Estimates for ideal, clean interfaces

Calculations on I-42d CuInS2(110) on Cc Cu2GeSe3(010) with estimated r²SCAN+rVV10 yield an interfacial work of separation of 1.2 J m-2.